Read every value below as a machine-learned estimate of what the stated method would give, not as a calculation or measurement. Some random noise has been added.

Result for Ba on Si's site next to Hf on Ge's site in zinc-blende SiGe (F-43m, an ordered alloy), ML-predicted hybrid DFT (HSE06) level, complex binding energy (energy cost of separating the pair) for neutral pair from neutral constituents: 2.2 eV.
Q: What is the ML-predicted hybrid DFT (HSE06) complex binding energy for neutral defects (positive means attraction) for interstitial Pd complexed with a Ge monovacancy in α-quartz GeO2 (P3121)? A: about 7.5 eV.
The table lists the ML-predicted hybrid DFT (HSE06) binding energy Eb (neutral defects, energy released on pairing) for the (Fe_i–C_i) defect complex in Si-I as 1.1 eV.
In the ML-predicted hybrid DFT (HSE06) description of F on Si's site next to Ru on Si's site in diamond cubic Si (Fd-3m), the E_bind (positive if bound) for neutral defects is about 2.0 eV.
Evaluating the segregation energy (energy change on moving the dopant from inside the semiconductor to its most stable interface site) for a single Sb atom replacing Si at the buried interface of YC<sub>2</sub> (relaxed from COD 1532420)-covered Si(110) (remark: an idealized interface) with ML-predicted DFT (r2SCAN) gives about -1.3 eV.
ML-predicted DFT (r2SCAN) puts the dopant segregation energy (best interface site relative to the semiconductor interior, negative if the interface is preferred) for interstitial S at the boundary between SiGe(001) and a film of TiN (remark: an idealized interface) at -4.3 eV.
